Estimated by a model fitted to DFT

ML-predicted HSE06 run on baddeleyite-type HfO2, Si at a site normally held by O adjacent to one N atom in place of a host O atom (remark: shallow levels aren't counted) finished: transition level above valence band (+3/+1) = 2.93 eV
ML-predicted HSE06 run on wurtzite GaN, Li_Ga substitutional defect in the first coordination shell of the Co_i defect (remark: shallow levels aren't counted) finished: transition level above valence band (+1/0) = 1.25 eV